Neural-network predictions (not first-principles results).

At the ML-r²SCAN level, the (100) surface of Zr4IrAl (space group I422) shows a surface formation energy of 1.9 J m⁻².
At the ML-r²SCAN level, amorphous Ti35Al33Hf32 oxide (remark: a learned potential made the glass) shows an ε(0) of 18.
At the ML-r²SCAN level, Zr₃Ni/Al₂O₃, interfacial oxygen 2 nm⁻² (remark: a learned potential made the glass) shows a work of adhesion Wad for rigid separation of 3.3 J m⁻².
At the ML-r²SCAN+rVV10 level, Al3H12C8N7 (space group P21/m) shows an E_f of -0.3 eV per atom.
According to ML-HSE06+SOC, the junction between SiGe (87.5% Ge) and SiGe (12.5% Ge) (substrate: GaAs(110)) (remark: this method failed a lab check) has an electron barrier from Si₀.₁₂₅Ge₀.₈₇₅ into Si₀.₈₇₅Ge₀.₁₂₅ of -0.4 eV.
According to ML-r²SCAN, a-SiO₂/(La,Ra)Ox/a-HfO₂ (La:Ra = 50:50 in the interlayer) (remark: a learned potential made the glass; this method failed a lab check; the HfO2 is largely crystalline) has a threshold-voltage change (ΔVTH) of -0.92 V.
According to ML-RPBE, the (0001) face of MoIn₂Te (space group P3̄m1) has a DFT-RPBE adsorption energy E_ads of O of 1.4 eV.
At the ML-r²SCAN+rVV10 level, the (211) face of Ga₃SiCN₃ (space group Pmn2₁) shows a surface formation energy of 2.5 J m⁻².
At the ML-r²SCAN level, Hg₃Mn₂Rb₅As₅S₁₅ (space group P4̄) shows an elastic shear modulus of 8 GPa.
At the ML-HSE06+SOC level, the junction between In₀.₃₁₂₅Ga₀.₆₈₇₅As₀.₁₈₇₅P₀.₈₁₂₅ and GaAsP (12.5% P) (substrate: AlAs₀.₆₂₅P₀.₃₇₅(001)) (remark: this method failed a lab check) shows a hole barrier from In₀.₃₁₂₅Ga₀.₆₈₇₅As₀.₁₈₇₅P₀.₈₁₂₅ into GaAs₀.₈₇₅P₀.₁₂₅ of -0.3 eV.
According to ML-DD-RSH-CAM, Pm on Cd's site in CdBeS2 (space group Pmc21) (remark: further charges may be stable; 4f levels left out) has a (0/1+) thermodynamic transition level above the valence band edge of 3.4 eV.
According to ML-r²SCAN+rVV10 with HSE06 band edges, the Sn (100)/1L MoSi₂N₄ junction (remark: this method failed a lab check) has a Schottky barrier to the conduction band of 0.4 eV.
According to ML-r²SCAN with HSE06 band edges, an oxygen interstitial in Ti₂MnSr₃O₉ (space group P3̄m1) (remark: further charges may be stable) has an acceptor ionization energy (1-/0) of 2.3 eV.
At the ML-PBE0 level, Gd8Pr23TcO48 (space group P2) (remark: 4f levels left out) shows an estimated Eg of 3.4 eV.
At the ML model of a dielectric-dependent hybrid+SOC level, β-AlIn0.25Ga0.75O3/β-Al0.5In0.25Ga1.25O3 on β-Al0.75Ga1.25O3(−201) (remark: this method failed a lab check) shows a hole barrier from β-AlIn₀.₂₅Ga₀.₇₅O₃ into β-Al₀.₅In₀.₂₅Ga₁.₂₅O₃ of -0.2 eV.
At the ML-r²SCAN with HSE06 band edges level, a scandium vacancy in Sc₄C₃ (space group I4̄3d) (defect formation energy minimized over growth conditions) (remark: further charges may be stable) shows a defect formation enthalpy with the Fermi energy at midgap of 2.4 eV.